* Ni2SeS (Cmm2), neutral Ni vacancy, Ni-rich: ML-r2SCAN defect formation energy 0.83 eV
* tetragonal AsCaPPd2 (I4mm), (103) slab: ML-PBEsol work function 4.02 eV
* tetragonal B6Ir9Mn12Pa3Ti (P4/mmm): ML-r2SCAN shear modulus 103 GPa
* Rb3GePSe7 (P-1), F on Se's site, in the growth that favours it most: ML-r2SCAN+rVV10 with HSE06 band edges (remark: further charges may be stable) formation energy with Fermi level in mid gap 1.09 eV
* tetragonal Cd4Se3Te (I-42m), (101) slab: an ML model of the study of adsorption in HSE06+D4 (starting from r2SCAN's structures) adsorption energy of H by HSE06+D4 1.22 eV
* I dissolved in Co (hcp) at 600 K: ML-r2SCAN free energy of segregation to grain boundaries -1.16 eV
* I4/mmm In(001) on Pm-3m SrTiO3(110): ML-r2SCAN+rVV10 with HSE06 band edges (remark: this method failed a lab check) electron barrier 0.17 eV
* MgZnO2 (P3m1), interstitial Cu: an ML model of the study of a defect (r2SCAN, against HSE06's band edges, with one trapped carrier's self-interaction removed) (remark: further charges may be stable) defect's formation energy in mid-gap, under the growth that favours it 2.21 eV
* triclinic C11H9N3O (P-1), (10-2) slab: an ML model of the study of adsorption in HSE06 (starting from r2SCAN's structures) adsorption energy of H by HSE06 0.40 eV
* SrMg2Bi2 (P-3m1), C on Bi's site: ML-r2SCAN+rVV10 with HSE06 band edges (remark: further charges may be stable) transition level above valence band (0/-1) 0.01 eV
* triclinic C16H17ClN4OS (P-1): ML-r2SCAN+rVV10 mean electron mass 7.2 electron masses
* Cmcm KCuO2(110) on Pmn21 AgCd2GaS4(110): ML-r2SCAN+rVV10 (remark: this method failed a lab check) work of separation 0.43 J/m²
* tetragonal CaIr2Pt (P4/mmm), (212) slab: ML-PBEsol work function 3.67 eV
* Cs2CeP2 (P-3m1), (0001) surface: ML-r2SCAN+rVV10 ionization potential 1.47 eV
* amorphous Si45Ge21B18Pb16 oxide: ML-r2SCAN+rVV10 (remark: a learned potential made the glass) Young's modulus 44.4 GPa
* triclinic LiMgNa2O5Ta (P-1), at 300 K: ML-r2SCAN isotopically pure lattice thermal conductivity 3.8 W/(m K)
* amorphous La89Al11 oxide: ML-r2SCAN+rVV10 (remark: a learned potential made the glass) density 6.00 g/cm³
* monoclinic Cs2LaNp3O12 (C2/m): ML-HSE06 predicted band gap 2.67 eV
* SrZr0.75Ti0.25O3/PbHfO3 on Sr0.5Pb0.5Sn0.25Ti0.75O3(001): an ML model of a dielectric-dependent hybrid + spin-orbit coupling (remark: this method failed a lab check) hole barrier from the first layer into the second -1.13 eV
* In32TeSe32S15 (Imm2): ML-HSEsol predicted band gap 1.77 eV
* tetragonal Be3O21Pb6Si2Ti4 (P-42_1m): ML-r2SCAN mean lattice thermal conductivity with one isotope of each element at 300 K by the Boltzmann equation in r2SCAN 1.38 W/(m K)
* crystalline Hf3TaC4 on amorphous ZrO2, interfacial oxygen 2 nm⁻²: ML-r2SCAN (remark: a learned potential made the glass; this method failed a lab check) effective work function 4.65 eV
* monoclinic La6NNi2 (C2/m): ML-r2SCAN+D4 bulk modulus 34.2 GPa
* cubic magnesium selenide (F-43m), Mg and Se on each other's sites, charge: 0: ML-r2SCAN+rVV10 energy to exchange two nearby atoms 8.50 eV